Calculated results with some random noise added

compound, space group, system, functional, remark, result
alpha-Al2O3, R-3c, La on Al's site next to Y on Al's site, approximate HSE, some electrons of La_Al–Y_Al(-2) may be the host's own, binding energy (positive if they attract) (Fermi level at the conduction band's bottom) 0.36 eV
4H-silicon carbide, "P63mc, #186", "V_Si-mediated Ge_Si diffusion, neutral, unpaired electrons: 2", approximate r²SCAN, -, migration barrier (at least along [2 1 0]) 4.47 eV